{"formula": "Pd3Bi2Sb", "sg": "Cmcm", "xc": "ML-GGA-PBEsol", "Young's modulus [GPa]": 75}
{"formula": "niobium iron nitride Nb₄Fe₂N", "sg": "C222, no. 21", "xc": "ML-r²SCAN", "vibrational free energy (50 K) [meV/atom]": 43.8}
{"formula": "barium tantalum arsenide Ba₄TaAs₄", "sg": "P4₂/nmc, no. 137", "xc": "ML-r2SCAN+rVV10", "hydrostatic bulk modulus [GPa]": 40}
{"formula": "CuMgO2", "sg": "Cmme", "case": "at 300 K", "xc": "ML-r²SCAN", "median free path (heat carriers) [nm]": 53}